Machine-learning estimates, not calculations

When the nearest-neighbour configuration of a single Ge atom replacing Ga and Sr occupying one Ga site in wurtzite GaN is calculated with surrogate HSE06 (remark: shallow levels aren't counted), the +1/0 level, VBM-referenced is 0.36 eV.